Surrogate-model predictions

I4/mcm Ta2Ni(211) on Pm-3m CsAu(110) by estimated r²SCAN+rVV10 (remark: this method failed a lab check: work of separation) → work of separation (WoS) 1.66 J/m^2
orthorhombic CoB(110)/tetragonal NbPd3(101) by estimated r²SCAN+rVV10 → work of separation (WoS) 5.11 J/m^2
tetragonal Ag2BaGeS4(001)/cubic MgTe2(100) by estimated r²SCAN+rVV10 → work of separation (WoS) 0.72 J/m^2
rhombohedral Bi(0001)/cubic YPt3(110) by estimated r²SCAN+rVV10 → work of separation (WoS) 2.37 J/m^2